compound, symmetry, functional, conduction spin splitting [meV]
ScCuBa2O4, No. 123, ML-r²SCAN + SOC, 0.0
TlNaCs2Br6, No. 225, ML-r²SCAN + SOC, 0.0
ZnCaRb2As2, No. 217, ML-r²SCAN + SOC, 0.0
Cs2TeBr4I2, I4/mmm, ML-r²SCAN + SOC, 0.0